Rough figures, taken from calculations and perturbed at random

β-Ga2O3, one Si atom in place of a host Ga atom and a vacancy left by a missing Ga atom on neighbouring sites | approximate HSE06 (remark: Si_Ga–v_Ga(+2) can rearrange into a lower defect; the host may rearrange around Si_Ga–v_Ga(+2); the host may rearrange around Si_Ga–v_Ga(+1); Si_Ga–v_Ga can rearrange into a lower defect) | E_C − ε(+2/+1) 3.25 eV
HfO2 (Pca21), Ta on the Hf site | approximate HSE06 (remark: some electrons of Ta_Hf(-3) may be the host's own) | transition level below conduction band (-1/-3) 1.33 eV
β-Si3N4, single Si vacancy with Hf occupying one Si site as its nearest neighbour | approximate HSE06 (remark: Hf_Si–v_Si(0) can rearrange into a lower defect; the host may rearrange around Hf_Si–v_Si(0); the host may rearrange around Hf_Si–v_Si(-1); Hf_Si–v_Si can rearrange into a lower defect) | 0/-1 level below the conduction band minimum 4.31 eV
baddeleyite (ZrO2), C on O's site next to interstitial F | approximate HSE06 (remark: C_O–F_i(+3) can rearrange into a lower defect; C_O–F_i(+2) can rearrange into a lower defect; C_O–F_i can rearrange into a lower defect) | distance of the +3/+2 level below the conduction band 2.52 eV
HfZrO4 (Pc), H_i interstitial next to an oxygen interstitial, an ordered alloy | approximate HSE06 | ε(+2/+1) measured down from the conduction band edge 4.86 eV